NaAgSn2Cl6 in R3 by ML-r2SCAN+rVV10 => electron effective mass m* 1.50 m0
Hf2NbMo3 in P63/mmc, (21-30) surface by ML-r2SCAN => work function φ 3.75 eV
BiScSe3(021) surface in Cmcm, from the bulk band edges by ML-HSE06 => ionisation energy 5.80 eV
ZnGa2O4 in Imma, N on O's site, in the growth that favours it most by ML-r2SCAN with HSE06 band edges (remark: further charges may be stable) => formation energy (E_F = E_g/2) 2.45 eV